Estimates for ideal, clean interfaces

crystal  method  remark  work of separation per unit area [J m-2]
rhombohedral RbTbSe₂(0001) covered by CsCl-type PrHg(110)  estimated r2SCAN+rVV10  this method failed a lab check: work of separation  0.38
monoclinic ZrSe₃(001) covered by cubic LaZn(110)  estimated r2SCAN+rVV10  this method failed a lab check: work of separation  2.03